Calculated results with some random noise added

polar orthorhombic HfO$_{2}$ (Pca2$_{1}$, no. 29), H$_\text{i}$-Sr$_\text{Hf}$ associate | approximate HSE06 hybrid DFT | (1-/3-) level relative to the valence band maximum: 3.46 eV